None of the values below was calculated or measured; each is a machine-learned estimate of what the named method would yield. Some random noise has been added.

Next is Co(0001) on delafossite-type PdCoO2(01-12) with 5.8e14 F atoms per square centimetre between them (remark: not checked against measurements), where ML-estimated r2SCAN puts the interfacial work of separation at about 1.0 J/m2.
For La(111) in contact with B-ended Ta2B(001) (CuAl2 structure) across an interface containing N at a coverage of 3.50 ML (remark: not checked against measurements), ML-estimated r2SCAN gives the relaxed adhesion energy (work per area to split the interface, minimized over which surface keeps the impurity) as about 2.27 J/m2.
For V3Si on Si(110) with Hf at an interstitial site at the interface (remark: an idealized interface), we find the ML-estimated r2SCAN dopant segregation energy to be -2.54 eV.
Evaluating the binding energy (energy released when two neutral defects form a neutral pair) for the C adatom as a nearest neighbour of a single Te atom replacing Se in monolayer MoSe2 with ML-estimated HSE06 gives 0.3 eV.
With the ML-estimated r2SCAN functional, the solute segregation energy (energy with the dopant at its preferred interface site less that with it in the semiconductor) for the amorphous SiO2/Si(001) heterointerface hosting H at an interstitial site (remark: an idealized interface; a learned potential made the glass) works out to -0.66 eV.
According to ML-estimated HSE06, the binding energy (separated minus paired, all defects neutral) for a complex of a single Zr interstitial and one Mn atom in an interstitial position at nearest-neighbour separation in Ge equals 1.6 eV.
Evaluating the interface segregation energy (referenced to the dopant inside the semiconductor, negative if the best interface site attracts it) for the CoSi2/Si(111) interface with C at a site normally held by Si (remark: an idealized interface) with ML-estimated r2SCAN gives 0.8 eV.
Modelling Os(0001) on delafossite-type PdCoO2(01-12) with 5.8 H atoms per square nanometre between them (remark: this method has passed no lab check, and failed one on pairs that react) with ML-estimated r2SCAN+rVV10, one finds that the relaxed work of separation is 2.02 J/m2.
Turning to Ag at an interstitial site attached to a monovacancy with three P substituted in its first shell in silicon (remark: all defects neutral), the ML-estimated HSE06 binding energy of the added interstitial amounts to 3.92 eV.
In this work, the relaxed adhesion energy (work per area to split the interface, minimized over which surface keeps the impurity) for Nb(110) deposited over 0.44 ML of H on Ti-ended Mn5Si3-type Ti5Si3(0001) (remark: not checked against measurements) at the ML-estimated r2SCAN level is 2.84 J/m².
Method: ML-estimated HSE06; property: binding energy (energy released when two neutral defects form a neutral pair); structure: Au substituting for W and a single Sn atom replacing W on neighbouring sites in monolayer WSe2; value: about 1.0 eV.
The ML-estimated r2SCAN prediction for the interfacial segregation energy of a single Ga atom replacing Si in the interfacial region of NiP3 (relaxed from COD 1526484)/Si(110) (remark: an idealized interface) is -1.3 eV.
[ML-estimated HSE06] The neutral binding energy (referenced to the two isolated neutral defects, positive if pairing is favoured) for Ca on a host lattice site and a single Au interstitial on neighbouring sites in germanium is 2.6 eV.
What does ML-estimated r2SCAN give for the segregation energy (negative when the best interface site is more stable than a site inside the semiconductor) of a single Sc interstitial located at the Si(111)/MgPd (relaxed from COD 1538006) boundary (remark: an idealized interface)? -2.16 eV.
Within the ML-estimated HSE06 approximation, the binding energy for the S adatom as a nearest neighbour of one Ti atom adsorbed on the sheet in monolayer MoSe2 (remark: all defects neutral) takes the value 3.0 eV.
With ML-estimated HSE06, the binding energy (neutral pair relative to its separate neutral parts, positive if bound) for an adsorbed Pd atom as a nearest neighbour of one Hf atom in place of a host W atom in monolayer WSe2 is 2.30 eV.
ML-estimated HSE06 pair binding energy for Cu substituting for Ge next to the Au-on-Si substitution in SiGe, ordered as zinc blende (the real alloy is random) (remark: all defects neutral): about 0.55 eV.
The energy of segregation (dopant at the optimal interface site minus dopant in the semiconductor) for an extra Au atom between lattice sites at the interface that Si(001) forms with Cr (bcc) (remark: an idealized interface), according to ML-estimated r2SCAN, is -2.9 eV.
